Surrogate-model predictions

WC (10-11) [P-6m2] on top of InBr (110) [Cmcm]; ML-r2SCAN+rVV10 (remark: this method failed a lab check: work of separation); work of separation 1.3 J/m²
LaZn (111) [Pm-3m] on top of BaMg2P2 (0001) [P-3m1]; ML-r2SCAN+rVV10 (remark: this method failed a lab check: work of separation); work of separation 1.3 J/m²